Predictions of a model fitted to DFT for possibly hypothetical materials (not simulated directly):

- BaGeO3/KNbO3 on KTaO3(001): an ML model of a dielectric-dependent hybrid + spin-orbit coupling (remark: this method failed a lab check) valence band offset of the first layer with respect to the second layer 0.19 eV